Estimates from a network trained on simulations for materials that may not exist:

Q: What does ML-PBE0 give for Ba1 Ga1 Mg1 O6 Ta1 (F4̄3m)?
A: The total (electronic + ionic) dielectric constant is 33.

Q: What does ML-DFT (r2SCAN) give for ZrGe2O6 (P42/mnm)?
A: The total (electronic + ionic) dielectric constant is 23.

Q: What does ML-r²SCAN+U and HSE06 give for Hf1 Mg3 O4 (P2/c)?
A: The total (electronic + ionic) dielectric constant is 16.

Q: What does ML-hybrid DFT (HSE06) give for In1 N3 W1 (C2/c)?
A: The total (electronic + ionic) dielectric constant is 13.

Task: estimate the ML-DFT (r2SCAN) result for B2 Ba1 O14 Sr1 Y6 (P2).
Answer: total (electronic + ionic) dielectric constant 17

Task: estimate the ML-DFT (r2SCAN) result for Na9Y6Sc2BiSe18 (P-1).
Answer: total (electronic + ionic) dielectric constant 17

Task: estimate the ML-r²SCAN and r²SCAN+rVV10 result for Mg4 S3 Te1 (Pm3̄m).
Answer: total (electronic + ionic) dielectric constant 20

Task: estimate the ML-r²SCAN and r²SCAN+rVV10 result for Ba3Sr3Se2S4 (P-1).
Answer: total (electronic + ionic) dielectric constant 11

Task: estimate the ML-r²SCAN+U and HSE06 result for ZnSrF4 (Pnc2).
Answer: total (electronic + ionic) dielectric constant 9

Q: What does ML-r²SCANh give for C₂₂H₄₂N₄NiO₆ (P1̄)?
A: The total (electronic + ionic) dielectric constant is 3.7.

Task: estimate the ML-r²SCAN and r²SCAN+rVV10 result for Ag6Te2Se (C2/c).
Answer: total (electronic + ionic) dielectric constant 20

Q: What does ML-DFT (r2SCAN) give for Ba2 O7 Ru2 (Ima2)?
A: The total (electronic + ionic) dielectric constant is 37.